Approximate values from a learned model for materials that may not exist (not simulated directly)

Task: estimate the ML-r2SCAN result for Ti3FeMg2N6 [P2/m].
Answer: tensile modulus 390 GPa

Q: What does ML-r2SCAN+rVV10 give for cesium hexachloroselenate [P4/mnc] (at 300 K)?
A: The Γ_4ph as a percentage of Γ_total for heat-carrying phonons is 14.6.

Task: estimate the ML-r2SCAN result for Pt6Y2Sb [C2/m].
Answer: unscreened Drude plasma frequency ħω_p 3.55 eV

Task: estimate the ML-PBEsol result for Cu2Ir3Ni [P-3m1].
Answer: crystal density 16.7 g/cm³

Q: What does ML-r2SCAN+U give for TaNiFrO4 [R-3]?
A: The VB1–VB2 splitting in the spin channel of the VBM is 0.010 eV.

Q: What does ML-r2SCAN give for RhGa3O6 [R-3]?
A: The electron density-of-states effective mass is 3.3 m_e.

Task: estimate the ML-r2SCAN result for Y4Au3LaO12 [P63/mcm].
Answer: total IR intensity 14475 km/mol

Task: estimate the ML-r2SCAN result for InGaSi3TcPt [C2/m].
Answer: electronic density of states at the Fermi level N(EF) 0.256 per eV per atom

Task: estimate the ML-r2SCAN result for GaNi2Mg [Cmcm].
Answer: CIELAB lightness 76.7

Task: estimate the ML-r2SCAN+rVV10 result for Zn6Ta3Ba4RbO18 [I41/amd].
Answer: E_coh per atom 5.61 eV atom⁻¹

Q: What does ML-HSE06 give for Mg on Cu's site in AgCuZnSiTe4 [I-4] (remark: further charges may be stable)?
A: The (0/+) thermodynamic transition level below the conduction band edge is 0.01 eV.

Task: estimate the ML-r2SCAN result for Zr5Sc10Nb3B10Pd2 [P1].
Answer: Debye temperature θD 485 K

Q: What does ML-r2SCAN+rVV10 give for ZnHg2Se3 [Cc]?
A: The cohesive energy per atom with spin-orbit coupling (SOC) is 2.27 eV atom⁻¹.

Task: estimate the ML-r2SCAN result for Ru16CrBi7O48 [P-31m].
Answer: transport spin polarization 7 %

Task: estimate the ML-r2SCAN result for PtRu3N [Pm-3m].
Answer: largest site-resolved magnetic moment 0.375 Bohr magnetons

Task: estimate the ML-r2SCAN+U result for Mn3Cr6Co2Ge3O20 [P21/m] (at 300 K).
Answer: median heat-carrier lifetime 21.4 ps